# Predictions of a model fitted to DFT for real and hypothetical materials

NaNdMnWO$_6$ [#4] was studied in ML-r²SCAN + SOC, where its valence spin splitting coefficient α equals 0.067 eV Å.
HfTa$_2$O$_7$ [#46] was studied in ML-r²SCAN + SOC, where its valence spin splitting coefficient α equals 0.087 eV Å.
Within ML-r²SCAN + SOC, BaRaYNbO$_6$ [#2] is found to have a valence spin splitting coefficient α of 0.000 eV Å.
NaH$_4$I$_3$ [#12] was studied in ML-r²SCAN + SOC, where its valence spin splitting coefficient α equals 0.000 eV Å.
Within ML-r²SCAN + SOC, Fr$_2$CaCdBr$_6$ [#164] is found to have a valence spin splitting coefficient α of 0.000 eV Å.
Within ML-r²SCAN + SOC, Ag$_3$TeS$_3$Cl [#160] is found to have a valence spin splitting coefficient α of 0.091 eV Å.
Within ML-r²SCAN + SOC, Cs$_3$NbH$_8$ [#8] is found to have a valence spin splitting coefficient α of 0.078 eV Å.
Within ML-r²SCAN + SOC, C$_2$H$_5$Ra$_2$P$_5$O$_8$S$_2$ [#2] is found to have a valence spin splitting coefficient α of 0.000 eV Å.
Within ML-r²SCAN + SOC, GaMoO$_4$Cl [#12] is found to have a valence spin splitting coefficient α of 0.000 eV Å.
Within ML-r²SCAN + SOC, YAgSe2 [Ama2] is found to have a valence spin splitting coefficient α of 0.089 eV Å.
N$_{12}$H$_{20}$Ge$_2$O$_2$ [#62] was studied in ML-r²SCAN + SOC, where its valence spin splitting coefficient α equals 0.000 eV Å.
Sn$_2$H$_3$CPO$_3$I$_2$ [#2] was studied in ML-r²SCAN + SOC, where its valence spin splitting coefficient α equals 0.000 eV Å.
Within ML-r²SCAN + SOC, Na$_2$Si$_2$O$_5$ [#13] is found to have a valence spin splitting coefficient α of 0.000 eV Å.
Li$_2$HfTiIr$_2$GeSi [#115] was studied in ML-r²SCAN + SOC, where its valence spin splitting coefficient α equals 0.207 eV Å.
C$_{14}$H$_{13}$BrClN$_3$O$_3$ [#2] was studied in ML-r²SCAN + SOC, where its valence spin splitting coefficient α equals 0.000 eV Å.
Within ML-r²SCAN + SOC, RbH$_4$I$_3$ [#12] is found to have a valence spin splitting coefficient α of 0.000 eV Å.